| Compound | Symmetry | Case | Functional | Remark | Result |
|---|---|---|---|---|---|
| (0 1 0)-oriented CaGeSe₂ surface | Pmc2₁ | - | an ML model of the study of adsorption in HSE06+D4 (starting from r2SCAN's structures) | - | adsorption energy E_ads of CO calculated using HSE06 with the D4 dispersion correction -0.45 eV |
| R-3 Ba2BiSbO6(10-14) on I-42d MgSiAs2(101) | - | - | ML-r2SCAN+rVV10 with HSE06 band edges | - | VBO (film − the substrate) -1.08 eV |
| CaZn₂As₂(0001) [P3̄m1]/BaTiO₃(100) [Amm2] heterostructure | - | - | ML-r2SCAN+rVV10 with HSE06 band edges | - | VBO (film − the substrate) 3.30 eV |
| P12H23NO4 | Cc | - | ML-hybrid DFT (HSE06) | - | estimated bandgap energy 4.51 eV |
| AlO | I4/mmm | (101) surface | ML-DFT (r2SCAN) | - | ionization potential (IP) 5.20 eV |
| ZnRhF₅ | C2/c | - | ML-hybrid DFT (HSE06) | - | ion-clamped dielectric constant 2.67 |
| amorphous Co51B22P13Fe14 | - | - | ML-DFT (r2SCAN) | a learned potential made the glass; the modulus is about 15% above a fully relaxed glass's | Young's modulus of elasticity 187 GPa |
| Ni3MoO6 | C2 | - | ML-r2SCAN+U | - | effective mass of electrons 4.0 m_e |
| BaMg3Pt | Pm-3m | - | ML-DFT (r2SCAN) | - | bulk modulus B 44.4 GPa |
| InSiO₃ | P3̄1m | O-site Cl (ClO), at the defect's most favorable μ limit | ML-r2SCAN with HSE06 band edges | further charges may be stable | formation energy (EF = Eg/2) 1.43 eV |
| Ca₂MnAs₂ | C2/c | - | ML-r2SCAN, quasi-harmonic to first order | - | direction-averaged linear expansion coefficient αL(300 K) computed with the r2SCAN functional 13.3 ppm/K |
| (0 0 1)-oriented Hf₂ReN₂ surface | I4/mmm | - | ML-DFT (r2SCAN) | - | WF 2.36 eV |
| zinc germanium oxynitride glass (Zn₀.₅₅Ge₀.₄₅O₀.₇₄N₀.₄₇₃) | - | - | an ML model of a learned potential | - | mass per unit volume 4.17 g/cm^3 |
| Sm₂Ti₄GeSbTe₉ | Cmcm | - | ML-DFT (r2SCAN) | - | electron-phonon resistivity at 300 K 128 micro-ohm cm |
| Li₂CuAs₂O₇ | C2/c | - | ML-r2SCAN and HSE06 | - | ion-clamped dielectric constant 2.81 |
| Cr₄ZnC₂In | P6̄m2 | - | ML-DFT (r2SCAN) | - | estimated bandgap energy 0.00 eV |
| tetragonal Mg₂TiO₄ | - | H interstitial (Hᵢ) | ML-r2SCAN with HSE06 band edges | further charges may be stable | (+/0) thermodynamic transition level above the valence band edge 4.11 eV |
| Pd₂Ge₃Al₃ | Pmmm | - | ML-r2SCAN, quasi-harmonic to first order | - | direction-averaged linear expansion coefficient αL(300 K) computed with the r2SCAN functional 14.0 ppm/K |
| P-3m1 HfS2(0001) on P42/mnm FeF2(001) | - | - | ML-r2SCAN+rVV10 with HSE06 band edges | - | VBO (film − the substrate) -0.33 eV |
| Y3Mg3PtAl2 | P-62m | - | ML-hybrid DFT (HSE06) | - | estimated bandgap energy 0.00 eV |
| SbZn₈As₇ | P2/m | temperature: 300 | ML-DFT (r2SCAN) | - | isotopically pure average lattice thermal conductivity at 300 K (r2SCAN, BTE) 1.20 W/m-K |
| Fm-3m KCl(100) on Pm-3m K3AuO(110) | - | - | ML-r2SCAN+rVV10 with HSE06 band edges | - | VBO (film − the substrate) -3.78 eV |
| Bi₃Sb₄Pd₃Se₁₁O₄₄ | P312 | 300 K | ML-DFT (r2SCAN) | - | monoisotopic lattice thermal conductivity 1.18 W/m-K |
| Pt(111) [Fm3̄m] on CaZrO₃(001) [Pnma] | - | - | ML-r2SCAN+rVV10 with HSE06 band edges | this method failed a lab check | n-SBH 2.55 eV |
| (011̄2)-oriented Zr₂NiGa₃ surface | R3̄m | - | ML-DFT (r2SCAN) | - | WF 3.97 eV |
| Hf₀.₆₁Sr₀.₂₁La₀.₁₈Ox glass | - | - | ML-r2SCAN+rVV10 | a learned potential made the glass | density (d) 7.65 g/cm^3 |
| Li₃MnGaBSeO₅ | Cmc2₁ | 300 K | ML-DFT (r2SCAN) | - | monoisotopic lattice thermal conductivity 6.3 W/m-K |
| (1 5 1)-oriented YInHfS₄ surface | Cmcm | - | ML-r2SCAN+rVV10 | - | ionization potential (IP) 5.42 eV |
| MgGa2 on O-terminated diamond(001) | - | - | ML-r2SCAN with HSE06 band edges | this method failed a lab check | n-SBH 3.88 eV |
| AlPSe3 | Cmcm | - | ML-r2SCAN+rVV10 | - | effective mass of electrons 0.30 m_e |
| Mg5ZnO6 | C2/m | N on O's site, in the growth that favours it most | ML-r2SCAN with HSE06 band edges | further charges may be stable | formation energy (EF = Eg/2) 2.86 eV |
| ZnTe | P6422 | (10-12) surface, from the bulk band edges | ML-hybrid DFT (HSE06) | - | ionization potential (IP) 5.50 eV |